Machine-learning estimates, not calculations

[ML-estimated HSE06] c-Si, Pd occupying one Si site and the Cr interstitial on neighbouring sites: equilibrium binding energy at mid-gap = 1.07 eV
[surrogate HSE06] beta-SiC, F_i interstitial next to a Ni interstitial: binding energy (positive if they attract) (F_i(+1) + Ni_i(+1) → F_i–Ni_i(+2)) = 0.3 eV